# A fitted model's guesses (not simulated directly)

When NbMg₅ in #65 is calculated with ML-r2SCAN, the absorption of a small sphere in water (700 to 1350 nm) is 4.8 μm²/μm³.
We ran ML-r2SCAN on Ba₂Ag₄Zn₃Sn in #115 (remark: probably metallic, and in good metals electrons carry most of the heat) and found that its minimum lattice thermal conductivity is 0.39 W/(m K).
We ran ML-r2SCAN on CrNiIr₆ in #187 and found that its transverse sound speed is 2.8 km/s.
When Sc₂Zr₂Pt₃ in #166 is calculated with ML-r2SCAN, the longitudinal sound speed is 4.4 km/s.
When Sr₂Sc₂(Bi₂O₅)(BiO₃)₂ in #2 is calculated with ML-HSE06, the refractive index is 2.1.
We ran ML-r2SCAN on La₂CrO₆ in #14 and found that its widest phonon gap is 225 cm-1.
We ran ML-r2SCAN on Sc4Ru2GaSn in R-3m and found that its rms Fermi velocity is 5.0 ×10⁵ m/s.
When Sc₁₃Os₂ in #87 is calculated with ML-r2SCAN, the states at Fermi level is 1.0 per eV per atom.
We ran ML-r2SCAN shifted to the HSE06 gap on Tl₂Ag₂US₄ in #12 and found that its efficiency of an ideal solar cell 0.5 μm thick by direct absorption is 14 %.
We ran ML-r2SCAN on BiAlF₆ in #166 and found that its distance to the next conduction band is 0.8 eV.
We ran ML-r2SCAN on SrMg₆In₂ in #14 and found that its unscreened plasma energy of free electrons is 3.9 eV.
When Y₂CuZn₁₆ in #160 is calculated with ML-r2SCAN, the lowest plasmon is 13 eV.
We ran ML-r2SCAN on Ir₃Al₅Si in #15 and found that its absorption of a small sphere in water (400 to 700 nm) is 26 μm²/μm³.
We ran ML-r2SCAN+rVV10 on amorphous B₀.₅₅Si₀.₄₃Al₀.₀₂O₁.₇₁₅ (remark: a learned potential made the glass) and found that its mean coordination of the cations is 3.4.
When La₃IrGa₂Zn₃ in #189 is calculated with ML-r2SCAN, the predicted band gap with spin-orbit coupling is 0.0 eV.